Provenance: each value below was estimated by a machine-learned model emulating the named method, and none was calculated or measured. Some random noise has been added.

For the pairwise binding energy of GaSb (F-43m) with the Co_i defect sitting right next to the Pt interstitial (remark: all defects neutral), surrogate HSE06 yields 1.07 eV.
The predicted pairing energy (isolated neutral defects minus neutral pair, positive if bound) for interstitial Li next to the Cu_Sn substitutional defect in SnO2, using surrogate HSE06, is 2.63 eV.
According to surrogate HSE06, the binding energy (cost of moving the two defects far apart, all species neutral) for the first-neighbour pair formed by one Cr atom in an interstitial position and a vacancy left by a missing Mg atom in rock-salt MgO equals 10.8 eV.
Density functional theory with surrogate HSE06 puts the association energy (energy released on pairing, with all species neutral) for a vacancy left by a missing Hf atom and one Sr atom in place of a host Si atom side by side in hafnon, HfSiO4 at 4.2 eV.
If you need the defect binding energy (pair and separate parts all uncharged, positive means bound) for the nearest-neighbour pair of substitutional C on the As site and P at a site normally held by As in In0.5Ga0.5As, with In and Ga in alternate (001) planes (the real alloy is mostly random), surrogate HSE06 gives 0.1 eV.
Next is Cl occupying one S site with substitutional F on the S site as its nearest neighbour in ZnS, where surrogate HSE06 puts the complex binding energy (sum of the two neutral formation energies minus that of the neutral pair) at 0.5 eV.
Q: What is the surrogate HSE06 pairwise binding energy for Cu substituting for Ga and C on the As sublattice side by side in GaAs (remark: all defects neutral)? A: 0.3 eV.
Question: For a single Ti atom replacing La directly beside a single Mo atom replacing La in La2O3, what is the binding energy (neutral pair relative to its separate neutral parts, positive if bound) in surrogate HSE06? Answer: 0.3 eV.
For reference, the surrogate HSE06 defect-pair binding energy (all species neutral, positive for attraction) for the Te-on-O substitution as a nearest neighbour of a single Zr atom replacing Ge in rutile GeO2 is 0.01 eV.
